Machine-learning estimates, not calculations

[ML-estimated r2SCAN+rVV10] Rh(100) (Fm3̄m) deposited on K₂PtCl₄(001) (P4/mmm) (remark: this method failed a lab check: work of separation): ideal work of separation (W_sep) = 0.3 J/m2